Surrogate-model predictions

Formula, Functional, Remark, Work of separation W_sep [J m⁻²]
film of Mn2Au (103) (I4/mmm) on CaO (100) (Fm-3m), ML-r2SCAN+rVV10, this method failed a lab check: work of separation, 1.05
film of PtSi (011) (Pnma) on NbB (111) (Cmcm), ML-r2SCAN+rVV10, -, 3.22
Fm-3m Co2MnGa(111) on Cmcm Y3Ge4(001), ML-r2SCAN+rVV10, -, 3.37
film of Co2Si (100) (Pnma) on Pt (111) (Fm-3m), ML-r2SCAN+rVV10, -, 4.19
Pm-3m Ni3Si(110) on R-3m AgScO2(11-20), ML-r2SCAN+rVV10, this method failed a lab check: work of separation, 1.91
antifluorite-type Na2O (110) with a Pt3Sn (111) overlayer, ML-r2SCAN+rVV10, this method failed a lab check: a work of adhesion's change between two substrates, 1.16
Fm-3m VN(100) on R-3m RbSmS2(0001), ML-r2SCAN+rVV10, this method failed a lab check: work of separation, 0.23
film of Mg3Sb2 (10-11) (P-3m1) on InSb (111)A (F-43m), ML-r2SCAN+rVV10, -, 0.63
film of Ca2Nb2O7 (110) (Fd-3m) on ZnTe (110) (F-43m), ML-r2SCAN+rVV10, -, 0.34
F-43m CuBr(111)A on R-3m MgAl2Se4(0001), ML-r2SCAN+rVV10, -, 0.28
film of Pb (100) (Fm-3m) on PtSi (100) (Pnma), ML-r2SCAN+rVV10, -, 1.76
film of ZrW2 (100) (Fd-3m) on CeO2 (110) (Fm-3m), ML-r2SCAN+rVV10, this method failed a lab check: work of separation, 2.81
film of Ca (111) (Fm-3m) on Ba3Nb2O8 (0001) (R-3m), ML-r2SCAN+rVV10, this method failed a lab check: work of separation, 0.62
film of Bi2O2Te (101) (I4/mmm) on CdCl2 (0001) (R-3m), ML-r2SCAN+rVV10, -, 0.28
film of HfMo2 (100) (Fd-3m) on SiTe2 (01-11) (P-3m1), ML-r2SCAN+rVV10, -, 3.69
film of Li (100) (Im-3m) on SrMg2As2 (10-11) (P-3m1), ML-r2SCAN+rVV10, this method failed a lab check: work of separation, 0.78
film of Y2C (10-14) (R-3m) on Mo3B2 (110) (P4/mbm), ML-r2SCAN+rVV10, -, 3.25
P63/mmc Nb2GaC(0001) on Cmcm Pd3S(111), ML-r2SCAN+rVV10, -, 4.41
film of ScPt3 (100) (Pm-3m) on Ca4P2O (001) (I4/mmm), ML-r2SCAN+rVV10, this method failed a lab check: work of separation, 1.98
film of W (110) (Im-3m) on K3OI (100) (Pm-3m), ML-r2SCAN+rVV10, this method failed a lab check: work of separation, 1.59
Pnma Cr3C2(001) on Fm-3m PtSn2(111), ML-r2SCAN+rVV10, -, 2.29
scheelite-type LiYF4 (101) with an Al3Sc (111) overlayer, ML-r2SCAN+rVV10, this method failed a lab check: a work of adhesion's change between two substrates, 0.51
film of ThNi2 (10-10) (P6/mmm) on TaC (100) (Fm-3m), ML-r2SCAN+rVV10, -, 3.05
film of Sb2Te (0001) (P-3m1) on Cs2ZrCl6 (100) (Fm-3m), ML-r2SCAN+rVV10, this method failed a lab check: work of separation, 0.12